Estimated by a model fitted to DFT

| crystal | functional | remark | ideal work of separation [J/m²] |
|---|---|---|---|
| fcc Co (100) on a tetragonal ZrH2 (101) substrate | ML-predicted r²SCAN+rVV10 | - | 3.13 |
| hexagonal V2AlC (0001) on an orthorhombic MgTi2O5 (023) substrate | ML-predicted r²SCAN+rVV10 | this method failed a lab check: work of separation | 2.46 |
| Pm-3m VTc(111) on Pm-3m RuAl(100) | ML-predicted r²SCAN+rVV10 | - | 5.97 |
| cubic Nb3Pt (110) on a cubic Cu3Au (110) substrate | ML-predicted r²SCAN+rVV10 | - | 4.21 |
| Ta-terminated Ta2B (001) (CuAl2 type) covered by Be (0001) | ML-predicted r²SCAN+rVV10 | this method has passed no lab check, and failed one on pairs that react | 4.14 |
| I4/mmm Na2HgO2(110) on I4/mmm Ba4As2O(110) | ML-predicted r²SCAN+rVV10 | - | 0.53 |
| tetragonal Ni3P (110) on a cubic CoSi (100) substrate | ML-predicted r²SCAN+rVV10 | - | 3.28 |
| orthorhombic LaRh (010) on a hexagonal YCu5 (10-10) substrate | ML-predicted r²SCAN+rVV10 | - | 1.97 |